Estimated by a model fitted to DFT

{"compound": "rocksalt MgO", "system": "defect pair of Y incorporated on the Mg sublattice and an O vacancy", "method": "ML-predicted HSE", "E_bind (Y_{Mg}× + V_{O}× → (Y_{Mg}–V_{O})×, energy cost of separating the pair) [eV]": 0.91}
{"compound": "HfZrO4", "space_group": "Pc", "system": "defect pair of Mn incorporated on the Zr sublattice and a Hf vacancy, alloy with ordered site occupancy", "method": "ML-predicted HSE", "E_bind (Mn_{Zr}′ + V_{Hf}′′ → (Mn_{Zr}–V_{Hf})′′′, energy cost of separating the pair) [eV]": 0.62}
{"compound": "monoclinic HfO2", "space_group": "P2_1/c", "system": "defect pair of Ba incorporated on the Hf sublattice and La incorporated on the Hf sublattice", "method": "ML-predicted HSE", "remark": "shallow levels aren't counted", "trap level E_t − E_v (-/0) [eV]": 0.93}
{"compound": "monoclinic ZrO2", "system": "defect pair of Mg incorporated on the Zr sublattice and Ni incorporated on the Zr sublattice", "method": "estimated HSE", "remark": "shallow levels aren't counted", "trap level E_t − E_v (4-/3-) [eV]": 2.14}
{"compound": "zinc-blende GaAs", "space_group": "F-43m", "system": "Br on As's site next to O on As's site", "method": "estimated HSE", "remark": "shallow levels aren't counted", "trap level E_t − E_v (+/3+) [eV]": 0.24}
{"compound": "TiO2", "space_group": "I4_1/amd", "system": "migration of the Se interstitial, anatase, q = -2", "method": "ML-predicted HSE", "migration barrier [eV]": 1.09}
{"compound": "C", "space_group": "Fd-3m", "system": "defect pair of a substitutional Ti dopant and interstitial vanadium", "method": "estimated HSE", "E_bind (Fermi energy at the valence band edge, energy cost of separating the pair) [eV]": 0.86}
{"compound": "ZnTe", "space_group": "F-43m", "system": "migration of the Zr interstitial, zinc-blende, q = +1", "method": "estimated HSE", "migration barrier [eV]": 1.64}
{"compound": "4H-SiC", "space_group": "P63mc", "system": "P on C's site next to interstitial Co", "method": "ML-HSE", "remark": "shallow levels aren't counted", "trap level E_t − E_v (+/2+) [eV]": 1.99}
{"compound": "bixbyite In2O3", "system": "defect pair of Na incorporated on the In sublattice and interstitial N", "method": "surrogate HSE", "E_bind (Na_{In}′′ + N_{i}• → (Na_{In}–N_{i})′, energy cost of separating the pair) [eV]": 1.65}
{"compound": "rhombohedral LaAlO3", "space_group": "R-3c", "system": "defect pair of N incorporated on the O sublattice and Si incorporated on the Al sublattice", "method": "ML-HSE", "E_bind (N_{O}′ + Si_{Al}• → (N_{O}–Si_{Al})×, energy cost of separating the pair) [eV]": 0.48}
{"compound": "BAs", "space_group": "F-43m", "system": "migration of the Zr_{B}–V_{B} pair, zinc-blende, q = +1", "method": "ML-estimated r²SCAN", "migration barrier [eV]": 4.15}
{"compound": "c-Si", "system": "defect pair of a substitutional Pd dopant and interstitial O", "method": "ML-HSE", "E_bind (Fermi energy at mid-gap, energy cost of separating the pair) [eV]": 0.57}
{"compound": "wurtzite GaN", "system": "defect pair of As incorporated on the N sublattice and interstitial vanadium", "method": "ML-estimated HSE", "E_bind (As_{N}× + vanadium_{i}••• → (As_{N}–vanadium_{i})•••, energy cost of separating the pair) [eV]": 0.46}
{"compound": "ZB InP", "system": "defect pair of Ga incorporated on the P sublattice and Sn incorporated on the In sublattice", "method": "surrogate HSE", "remark": "shallow levels aren't counted", "trap depth E_c − E_t (+/2+) [eV]": 1.21}
{"compound": "theta-Al2O3", "system": "defect pair of C incorporated on the O sublattice and Te incorporated on the O sublattice", "method": "ML-HSE", "remark": "shallow levels aren't counted", "trap level E_t − E_v (+/2+) [eV]": 2.56}
{"compound": "zincblende SiGe", "system": "defect pair of Bi incorporated on the Ge sublattice and C incorporated on the Si sublattice, alloy with ordered site occupancy", "method": "surrogate HSE", "E_bind (Bi_{Ge}• + C_{Si}× → (Bi_{Ge}–C_{Si})•, energy cost of separating the pair) [eV]": 0.18}
{"compound": "zincblende ZnSe", "space_group": "F-43m", "system": "defect pair of Al incorporated on the Zn sublattice and Sc incorporated on the Zn sublattice", "method": "ML-predicted HSE", "E_bind (Fermi energy at the valence band edge, energy cost of separating the pair) [eV]": -0.28}
{"compound": "Ge-I", "system": "defect pair of a substitutional Sn dopant and interstitial K", "method": "surrogate HSE", "E_bind (neutral pair from neutral constituents, energy cost of separating the pair) [eV]": 0.06}
{"compound": "rutile GeO2", "system": "defect pair of N incorporated on the O sublattice and Zr incorporated on the Ge sublattice", "method": "ML-predicted HSE", "remark": "shallow levels aren't counted", "trap depth E_c − E_t (-/0) [eV]": 1.56}
{"compound": "low quartz (SiO2)", "system": "defect pair of Li incorporated on the Si sublattice and interstitial Cu", "method": "ML-HSE", "remark": "shallow levels aren't counted", "trap level E_t − E_v (-/0) [eV]": 2.99}
{"compound": "wurtzite AlN", "system": "defect pair of C incorporated on the N sublattice and In incorporated on the Al sublattice", "method": "estimated HSE", "remark": "shallow levels aren't counted", "trap level E_t − E_v (-/0) [eV]": 1.88}
{"compound": "SnO2", "space_group": "P4_2/mnm", "system": "migration of the Cr interstitial, rutile, q = +4", "method": "ML-r²SCAN", "migration barrier [eV]": 1.31}
{"compound": "β-Si3N4", "space_group": "P6_3/m", "system": "defect pair of C incorporated on the Si sublattice and Re incorporated on the Si sublattice", "method": "ML-HSE", "E_bind (C_{Si}× + Re_{Si}• → (C_{Si}–Re_{Si})•, energy cost of separating the pair) [eV]": 0.66}
{"compound": "h-BN", "system": "defect pair of C incorporated on the N sublattice and interstitial Na", "method": "surrogate HSE", "remark": "shallow levels aren't counted", "trap depth E_c − E_t (0/+) [eV]": 4.5}
{"compound": "molybdenite (MoS2)", "space_group": "P6_3/mmc", "system": "defect pair of Nb incorporated on the Mo sublattice and P incorporated on the Mo sublattice", "method": "ML-HSE", "E_bind (Nb_{Mo}′ + P_{Mo}× → (Nb_{Mo}–P_{Mo})′, energy cost of separating the pair) [eV]": 0.03}
{"compound": "zincblende ZnS", "space_group": "F-43m", "system": "defect pair of Li incorporated on the Zn sublattice and interstitial Ni", "method": "surrogate HSE", "E_bind (neutral pair from neutral constituents, energy cost of separating the pair) [eV]": 2.26}
{"compound": "2H-WSe2", "system": "defect pair of Nb incorporated on the W sublattice and interstitial C", "method": "estimated HSE", "remark": "shallow levels aren't counted", "trap level E_t − E_v (-/0) [eV]": 1.41}
{"compound": "zinc-blende GaP", "space_group": "F-43m", "system": "Hf on Ga's site next to interstitial vanadium (V, which isn't a vacancy)", "method": "estimated HSE", "E_bind (neutral pair from neutral constituents, energy cost of separating the pair) [eV]": 0.54}
{"compound": "hafnon (HfSiO4)", "system": "defect pair of Be incorporated on the Hf sublattice and Cu incorporated on the Si sublattice", "method": "surrogate HSE", "E_bind (Be_{Hf}′ + Cu_{Si}× → (Be_{Hf}–Cu_{Si})′, energy cost of separating the pair) [eV]": 1.51}